Output of a DFT surrogate.

orthorhombic DySeI [Pmmn]; ML-r2SCAN+rVV10 shifted to the HSE06 gap; constringence: 12.5
Ni2GdO2(BO3) [Pbam]; ML-r2SCAN+U shifted to the HSE06 gap; constringence: 40.0
cubic CaMgMnH₆ [F4̄3m]; ML-r2SCAN shifted to the HSE06 gap; constringence: 24.8
cubic PbMg₂O₄ [Fd3̄m]; ML-r2SCAN shifted to the HSE06 gap; constringence: 10.5
tetragonal Cs₂NpBr₄Cl₂ [I4/mmm]; ML-r2SCAN+rVV10 shifted to the HSE06 gap; constringence: 27.1
K10H6ClF3 [P-1]; ML-r2SCAN+rVV10 shifted to the HSE06 gap; constringence: 28.6
Rb3CrH6 [Fm-3m]; ML-r2SCAN shifted to the HSE06 gap; constringence: 30.5
tetragonal K₂PtS₂ [I4/mmm]; ML-r2SCAN+rVV10 shifted to the HSE06 gap; constringence: 8.5
monoclinic InCO₂N₅ [P2₁/c]; ML-r2SCAN shifted to the HSE06 gap; constringence: 25.7
monoclinic Bi₂(PO₄)(OH) [C2/m]; ML-r2SCAN shifted to the HSE06 gap; constringence: 26.2
cubic RbNaCa₂F₆ [Fm3̄m]; ML-r2SCAN shifted to the HSE06 gap+SOC; constringence: 96
Sr2CrSbO6 [Fm-3m]; ML-r2SCAN+U shifted to the HSE06 gap; constringence: 35.3
tetragonal Ca₂LaFe₂O₆ [I4mm]; ML-r2SCAN+U shifted to the HSE06 gap; constringence: 13.0
orthorhombic RbPO₂Cl₂ [Pnma]; ML-r2SCAN shifted to the HSE06 gap; constringence: 56.8
trigonal ScGeSbO₆ [P312]; ML-r2SCAN shifted to the HSE06 gap; constringence: 44.9
orthorhombic CsK₂LiO₂ [Pnnm]; ML-r2SCAN+rVV10 shifted to the HSE06 gap; constringence: 19.2
orthorhombic Ca₂PdH₄ [Pnma]; ML-r2SCAN shifted to the HSE06 gap; constringence: 7.2
orthorhombic C₆H₈MnN₂O₄S [Cmcm]; ML-r2SCAN+rVV10 shifted to the HSE06 gap; constringence: 34.1
orthorhombic Ba₇Mg₁₇InW₇N₃₁ [Pbca]; ML-r2SCAN shifted to the HSE06 gap; constringence: 18.2
monoclinic Ge(VO)₂(PO₄)₂ [Cm]; ML-r2SCAN+U shifted to the HSE06 gap; constringence: 22.9
tetragonal BaSrW₂O₈ [I4̄m2]; ML-r2SCAN shifted to the HSE06 gap; constringence: 41.6
GeBr2F2 [C2/c]; ML-r2SCAN+rVV10 shifted to the HSE06 gap; constringence: 33.5
tetragonal Mg₂HfO₂S₂ [I4/mmm]; ML-r2SCAN shifted to the HSE06 gap; constringence: 20.7
C12H33F12N6NaO12Ge2 [P-1]; ML-r2SCAN+rVV10 shifted to the HSE06 gap; constringence: 65